Surrogate-model predictions

{"compound": "Zn(0001) on KTaO3(110) (cubic perovskite structure)", "method": "ML-predicted r2SCAN+rVV10", "remark": "this method failed a lab check: a work of adhesion's change between two substrates", "ideal work of separation (W_sep) [J/m^2]": 0.6}
{"compound": "Hf₂S(0001)/Mg(101̄1) interface", "method": "ML-predicted r2SCAN+rVV10", "separation work [J/m^2]": 2.5}